Estimates from a network trained on simulations for known or invented materials:

## LaRe2B13 (space group P312)
ML-r2SCAN, quasi-harmonic to first order results
r²SCAN orientation-averaged coefficient of linear thermal expansion at 300 K: 3.9 10⁻⁶/K

## LaAlMoO6 (space group P312), temperature: 300 K
ML-DFT-r2SCAN results
kL (no isotope scattering): 3.00 W/mK